Q: What does ML-r2SCAN+rVV10 give for the YMg(100) (Pm-3m)/InBr(010) (Cmcm) interface (remark: this method failed a lab check)?
A: The interface separation energy is 1.7 J/m^2.

Task: estimate the ML-r2SCAN+rVV10 result for the Al(111) (Fm-3m)/InN(0001)B (P63mc) interface, coincidence cell 4 (remark: this method failed a lab check).
Answer: interface separation energy 2.8 J/m^2

Task: estimate the ML-r2SCAN+rVV10 result for the Ca2Pt3O8(0001) (R-3m)/CdAs2(110) (I4122) interface (remark: this method failed a lab check).
Answer: interface separation energy 1.1 J/m^2

Task: estimate the ML-r2SCAN+rVV10 result for the NbSb2(001) (C2/m)/CdZnTe2(001) (P-4m2) [zincblende (100)] interface (remark: this method failed a lab check).
Answer: interface separation energy 1.3 J/m^2

Q: What does ML-r2SCAN+rVV10 give for the Y3TaO7(010) (C2221)/CaNb2O4(010) (Pbcm) interface (remark: this method failed a lab check)?
A: The interface separation energy is 1.9 J/m^2.

Q: What does ML-r2SCAN+rVV10 give for the NbN(100) (Fm-3m)/GeSb2Te4(0001) (R-3m) interface (remark: this method failed a lab check)?
A: The interface separation energy is 0.8 J/m^2.

Task: estimate the ML-r2SCAN+rVV10 result for the TaN(10-11) (P-62m)/BeS(110) (F-43m) interface (remark: this method failed a lab check).
Answer: interface separation energy 1.2 J/m^2

Task: estimate the ML-r2SCAN+rVV10 result for the CuBr(110) (F-43m)/AlF3(01-12) (R-3c) interface (remark: this method failed a lab check).
Answer: interface separation energy 0.3 J/m^2

Q: What does ML-r2SCAN+rVV10 give for the BaNb7O9(001) (P4/mmm)/Ti4O5(001) (I4/m) interface, coincidence cell 2 (remark: this method failed a lab check)?
A: The interface separation energy is 2.6 J/m^2.

Task: estimate the ML-r2SCAN+rVV10 result for the As(0001) (R-3m)/AlGa3N4(010) (Cm) [wurtzite (11-20)] interface (remark: this method failed a lab check).
Answer: interface separation energy 0.6 J/m^2

Task: estimate the ML-r2SCAN+rVV10 result for the KAs(001) (P212121)/Ba5Nb4O15(0001) (P-3m1) interface (remark: this method failed a lab check).
Answer: interface separation energy 0.6 J/m^2

Q: What does ML-r2SCAN+rVV10 give for Fm-3m BaF2(110) on F-43m ScPtSb(110) (remark: this method failed a lab check)?
A: The interface separation energy is 0.9 J/m^2.

Task: estimate the ML-r2SCAN+rVV10 result for I41md TaP(001) on I-42d SiO2(110) (remark: this method failed a lab check).
Answer: interface separation energy 2.8 J/m^2

Q: What does ML-r2SCAN+rVV10 give for P-3m1 Sb2Te(0001) on Pa-3 RuS2(100) (remark: this method failed a lab check)?
A: The interface separation energy is 0.7 J/m^2.

Q: What does ML-r2SCAN+rVV10 give for the Ag(100) (Fm-3m)/Mg3BN3(10-10) (P63/mmc) interface (remark: this method failed a lab check)?
A: The interface separation energy is 1.0 J/m^2.

Task: estimate the ML-r2SCAN+rVV10 result for P63/mmc MnSb(10-10) on I4/mmm SnF4(001) (remark: this method failed a lab check).
Answer: interface separation energy 0.4 J/m^2

Q: What does ML-r2SCAN+rVV10 give for Ibam SiS2(110) on Fd-3m Si(100), fit 2 (remark: this method failed a lab check)?
A: The interface separation energy is 0.3 J/m^2.

Q: What does ML-r2SCAN+rVV10 give for the MoO2(101) (P42/mnm)/TiAl(110) (P4/mmm) interface (remark: this method failed a lab check)?
A: The interface separation energy is 3.3 J/m^2.

Q: What does ML-r2SCAN+rVV10 give for the NaBr(100) (Fm-3m)/Bi2TeO6(010) (Cmce) interface (remark: this method failed a lab check)?
A: The interface separation energy is 0.7 J/m^2.

Task: estimate the ML-r2SCAN+rVV10 result for the HfSi(210) (Pnma)/GeTe(111) (Fm-3m) interface (remark: this method failed a lab check).
Answer: interface separation energy 1.2 J/m^2

Q: What does ML-r2SCAN+rVV10 give for the IrO2(110) (P42/mnm)/CdSe(0001)A (P63mc) interface (remark: this method failed a lab check)?
A: The interface separation energy is 1.3 J/m^2.

Q: What does ML-r2SCAN+rVV10 give for Fm-3m LaH2(110) on Im-3m Fe(100) (remark: this method failed a lab check)?
A: The interface separation energy is 1.9 J/m^2.

Q: What does ML-r2SCAN+rVV10 give for the MoS2(0001) (P63/mmc)/Ta3N5(001) (Cmcm) interface (remark: this method failed a lab check)?
A: The interface separation energy is 0.6 J/m^2.

Q: What does ML-r2SCAN+rVV10 give for the W5Si3(110) (I4/mcm)/FeGa3(101) (P42/mnm) interface (remark: this method failed a lab check)?
A: The interface separation energy is 3.7 J/m^2.